Machine-learning estimates for real and hypothetical materials (not calculations)

## Li2GaAlS4 [I-4]
ML-r2SCAN+rVV10 results
predicted SOC-corrected minimum direct gap: 3.83 eV